formula; functional; remark; separation work [J/m²]
CuPd(110)/rhenium diboride-type ReB₂(10−10) stack; ML-r²SCAN+rVV10; this method failed a lab check; 4.23
Sc(0001)/K2NiF4-type Sr₂TiO₄(001) stack; ML-r²SCAN+rVV10; this method failed a lab check; 1.70